Predictions of a model fitted to DFT for known or invented materials

When Pnnm CuSe2(010) on Fm-3m SrO(100) is calculated with ML-r2SCAN+rVV10 (remark: this method failed a lab check), the interface separation energy is 0.45 J/m².
When Fm-3m AcH2(110) on Pmc21 AlGaN2(010) [wurtzite (10-10)] is calculated with ML-r2SCAN+rVV10 (remark: this method failed a lab check), the interface separation energy is 1.78 J/m².
We ran ML-r2SCAN+rVV10 on Zr(10$\bar{1}$0)/TiO$_{2}$(100) [P4$_{2}$/mnm], lattice match 2 (remark: this method failed a lab check) and found that its interface separation energy is 2.82 J/m².
We ran ML-r2SCAN+rVV10 on SrHg(110)/Fe$_{3}$Si(111) (remark: this method failed a lab check) and found that its interface separation energy is 2.16 J/m².
When NbIr$_{3}$(100)/trigonal Si$_{3}$N$_{4}$(10$\bar{1}$0), lattice match 2 is calculated with ML-r2SCAN+rVV10 (remark: this method failed a lab check), the interface separation energy is 3.48 J/m².
When MnTe(0001)/Cu(111) is calculated with ML-r2SCAN+rVV10 (remark: this method failed a lab check), the interface separation energy is 1.58 J/m².
When Fe$_{3}$O$_{4}$(100)/FeP$_{2}$(010), lattice match 2 is calculated with ML-r2SCAN+rVV10 (remark: this method failed a lab check), the interface separation energy is 1.73 J/m².
When ZnSe$_{2}$(110)/Lu(0001) is calculated with ML-r2SCAN+rVV10 (remark: this method failed a lab check), the interface separation energy is 4.10 J/m².
When cubic PbTiO$_{3}$(110)/SrMnO$_{3}$(100) is calculated with ML-r2SCAN+rVV10 (remark: this method failed a lab check), the interface separation energy is 2.27 J/m².
We ran ML-r2SCAN+rVV10 on Pt$_{2}$Si$_{3}$(0001)/Ag$_{3}$AsS$_{3}$(11$\bar{2}$0) (remark: this method failed a lab check) and found that its interface separation energy is 1.46 J/m².
When P-4m2 CdZnTe2(100) [zincblende (110)] on Pm-3m VTc(110) is calculated with ML-r2SCAN+rVV10 (remark: this method failed a lab check), the interface separation energy is 2.12 J/m².
We ran ML-r2SCAN+rVV10 on CsO(011)/SiB$_{3}$(100) (remark: this method failed a lab check) and found that its interface separation energy is 0.64 J/m².